Formula & Space group & Method & Result \\
\hline
trigonal CsLuW$_2$O$_8$ & P$\bar{3}$m1, trigonal & ML-DD-r2SCANH with spin-orbit coupling & estimated band gap 8.30 eV \\
monoclinic NiCl$_2$·4H$_2$O & P2$_1$/c, monoclinic & ML-r2SCAN+U+rVV10 & hole mass 6.9 m_e \\